Neural-network predictions for known or invented materials

At the ML-r2SCAN level, bismuth in palladium at 550 K shows a free energy of segregation to grain boundaries of -0.42 eV.
According to ML-r2SCAN, Rh in Cu at 500 K has a free energy of segregation to grain boundaries of -0.13 eV.
According to ML-r2SCAN, Zn in Pt at 900 K has a free energy of segregation to grain boundaries of 0.02 eV.
According to ML-r2SCAN, boron in aluminum at 600 K has a free energy of segregation to grain boundaries of -0.81 eV.